{"formula": "single-layer phosphorene/Td-WTe2 interface", "xc": "ML-r²SCAN+rVV10 with HSE06 band edges", "remark": "this method failed a lab check", "E_c − E_F at the interface [eV]": 0.88}
{"formula": "single-layer ZrS2/ZrSiTe interface", "xc": "ML-r²SCAN+rVV10 with HSE06 band edges", "remark": "this method failed a lab check", "E_c − E_F at the interface [eV]": 0.29}
{"formula": "single-layer WSi2N4/PdTe2 interface", "xc": "ML-r²SCAN+rVV10 with HSE06 band edges", "remark": "this method failed a lab check", "E_c − E_F at the interface [eV]": 1.73}
{"formula": "monolayer BiOI on Ta(111)", "xc": "ML-r²SCAN+rVV10 with HSE06 band edges", "remark": "this method failed a lab check", "E_c − E_F at the interface [eV]": -0.69}
{"formula": "monolayer HfS2 on RhTe2", "xc": "ML-r²SCAN+rVV10 with HSE06 band edges", "remark": "this method failed a lab check", "E_c − E_F at the interface [eV]": 0.33}
{"formula": "single-layer SnO/Ca2N interface", "xc": "ML-r²SCAN+rVV10 with HSE06 band edges", "remark": "this method failed a lab check", "E_c − E_F at the interface [eV]": 1.60}
{"formula": "single-layer h-BN/Tl (0001) interface", "xc": "ML-r²SCAN+rVV10 with HSE06 band edges", "remark": "this method failed a lab check", "E_c − E_F at the interface [eV]": 2.17}
{"formula": "single-layer WSi2N4/IrTe2 interface", "xc": "ML-r²SCAN+rVV10 with HSE06 band edges", "remark": "this method failed a lab check", "E_c − E_F at the interface [eV]": 1.99}
{"formula": "single-layer α-In2Se3 (tetrahedral In down)/Mo (110) interface", "xc": "ML-r²SCAN+rVV10 with HSE06 band edges", "remark": "this method failed a lab check", "E_c − E_F at the interface [eV]": 0.50}
{"formula": "single-layer WSSe (Se side down)/Rh (111) interface", "xc": "ML-r²SCAN+rVV10 with HSE06 band edges", "remark": "this method failed a lab check", "E_c − E_F at the interface [eV]": 1.14}
{"formula": "single-layer MoSi2N4/Pd (110) interface", "xc": "ML-r²SCAN+rVV10 with HSE06 band edges", "remark": "this method failed a lab check", "E_c − E_F at the interface [eV]": 0.45}
{"formula": "monolayer MoS2 on NiSi2(111)", "xc": "ML-r²SCAN+rVV10 with HSE06 band edges", "remark": "this method failed a lab check", "E_c − E_F at the interface [eV]": 0.50}
{"formula": "monolayer SnO on Ti3C2Cl2", "xc": "ML-r²SCAN+rVV10 with HSE06 band edges", "remark": "this method failed a lab check", "E_c − E_F at the interface [eV]": 2.50}
{"formula": "single-layer PdSe2/Y (0001) interface", "xc": "ML-r²SCAN+rVV10 with HSE06 band edges", "remark": "this method failed a lab check", "E_c − E_F at the interface [eV]": 1.12}
{"formula": "monolayer SnSe on ZrSiS", "xc": "ML-r²SCAN+rVV10 with HSE06 band edges", "remark": "this method failed a lab check", "E_c − E_F at the interface [eV]": 1.33}
{"formula": "single-layer ZrNCl/Re (0001) interface", "xc": "ML-r²SCAN+rVV10 with HSE06 band edges", "remark": "this method failed a lab check", "E_c − E_F at the interface [eV]": 0.08}